Crystal & Symmetry & Theory & Result \\
\hline
Mn2SiTe3 & Cc & ML-r2SCAN & distance to the next valence band 0.029 eV \\
Hg3Cd3GeI9Br2 & P-1 & ML-r²SCAN+SOC & conduction spin splitting 0.0 meV \\
CrLiN & F-43m & ML-r2SCAN & longitudinal sound speed 7.68 km/s \\
Zr3Rh4La2P & P-4m2 & ML-r2SCAN & transverse sound speed 1.81 km/s \\